Estimated by a model fitted to DFT

film of rutile CoF2(100) on trigonal Si3N4(10-10) by estimated r2SCAN+rVV10 -> work of interfacial separation 1.9 J/m²
Pna21 ZnCl2(010) on I4/mmm Bi2O2Se(101) by estimated r2SCAN+rVV10 -> work of interfacial separation 0.6 J/m²
film of cubic LaRh2(111) on triclinic CaGe2O5(010) by estimated r2SCAN+rVV10 (remark: this method failed a lab check: work of separation) -> work of interfacial separation 1.4 J/m²
film of hexagonal NiSb(0001) on trigonal MgAl2C2(0001) by estimated r2SCAN+rVV10 (remark: this method failed a lab check: work of separation) -> work of interfacial separation 2.7 J/m²
P-3m1 PtSe2(0001) on Fm-3m YSb(100) by estimated r2SCAN+rVV10 -> work of interfacial separation 0.5 J/m²
film of cubic LaSn3(110) on orthorhombic FeP2(010) by estimated r2SCAN+rVV10 (remark: this method failed a lab check: work of separation) -> work of interfacial separation 2 J/m²
Pnnm RuSb2(010) on P-3m1 CaMg2Sb2(0001) by estimated r2SCAN+rVV10 -> work of interfacial separation 0.6 J/m²
film of cubic LaRh2(110) on cubic CoSi2(110) by estimated r2SCAN+rVV10 -> work of interfacial separation 3.9 J/m²
film of orthorhombic Cr3C2(001) on monoclinic Sc2Si2O7(110) by estimated r2SCAN+rVV10 (remark: this method failed a lab check: work of separation) -> work of interfacial separation 1.6 J/m²
film of rhombohedral NaRhO2(10-14) on tetragonal Rb2CaH4(001) by estimated r2SCAN+rVV10 -> work of interfacial separation 0.7 J/m²
film of cubic ZnGa2O4(110) on cubic Li2S(110) by estimated r2SCAN+rVV10 -> work of interfacial separation 1.4 J/m²
film of orthorhombic V3B4(001) on hexagonal Zr3Al3C5(0001) by estimated r2SCAN+rVV10 -> work of interfacial separation 3.8 J/m²
film of trigonal Ni2In3(10-10) on L12 NbRh3(100) by estimated r2SCAN+rVV10 -> work of interfacial separation 3.8 J/m²
film of hexagonal Na3P(10-10) on trigonal Se(10-10) by estimated r2SCAN+rVV10 -> work of interfacial separation 1 J/m²
film of tetragonal SrHCl(001) on trirutile MgSb2O6(001) by estimated r2SCAN+rVV10 -> work of interfacial separation 0.6 J/m²
P63/mmc Pm(0001) on P63/mmc Er(0001) by estimated r2SCAN+rVV10 -> work of interfacial separation 2.3 J/m²
Pm-3m ScAl3(100) on Fd-3m Fe3O4(100) by estimated r2SCAN+rVV10 -> work of interfacial separation 2.9 J/m²
film of monoclinic Ti8Se3(001) on orthorhombic Sc2Se3(001) by estimated r2SCAN+rVV10 (remark: this method failed a lab check: work of separation) -> work of interfacial separation 1.4 J/m²
film of tetragonal AgAlSe2(101) on rock-salt MgO(100) by estimated r2SCAN+rVV10 -> work of interfacial separation 0.7 J/m²
R-3m BaGeF6(01-12) on P63/mmc MgMoN2(10-12) by estimated r2SCAN+rVV10 -> work of interfacial separation 0.8 J/m²
film of orthorhombic PtSi(011) on orthorhombic InGaN2(110) [wurtzite (10-10)] by estimated r2SCAN+rVV10 (remark: this method failed a lab check: work of separation) -> work of interfacial separation 3.1 J/m²
Ru(0001) on NaTaO3(001) (orthorhombic perovskite structure) by estimated r2SCAN+rVV10 (remark: this method failed a lab check: a work of adhesion's change between two substrates) -> work of separation (WoS) 1.3 J/m²
Pm-3m HoHg(110) on P6/mmm LaZn5(11-21) by estimated r2SCAN+rVV10 -> work of interfacial separation 2.2 J/m²
film of antiperovskite Ti3InN(111) on hexagonal Tc(0001) by estimated r2SCAN+rVV10 -> work of interfacial separation 4.7 J/m²
film of fcc Al(110) on orthorhombic LaFeO3(100) by estimated r2SCAN+rVV10 (remark: this method failed a lab check: work of separation) -> work of interfacial separation 1.8 J/m²
film of cubic ZrRh3(100) on cubic ScPt3(100) by estimated r2SCAN+rVV10 -> work of interfacial separation 5.6 J/m²
film of hexagonal YB2(10-10) on cubic TmMg(110) by estimated r2SCAN+rVV10 -> work of interfacial separation 3.7 J/m²
film of tetragonal TiH2(101) on fcc Ac(111) by estimated r2SCAN+rVV10 -> work of interfacial separation 1.6 J/m²
film of hexagonal La(0001) on hexagonal Ti2InN(0001) by estimated r2SCAN+rVV10 -> work of interfacial separation 2.8 J/m²
film of tetragonal BaAu2O4(101) on β-Lu2Si2O7(110) by estimated r2SCAN+rVV10 -> work of interfacial separation 1.2 J/m²
Pm-3m YPd3(100) on Pm-3m ScRh3(111) by estimated r2SCAN+rVV10 -> work of interfacial separation 3.6 J/m²
film of tetragonal WB(001) on trigonal SnS2(0001) by estimated r2SCAN+rVV10 (remark: this method failed a lab check: work of separation) -> work of interfacial separation 1.4 J/m²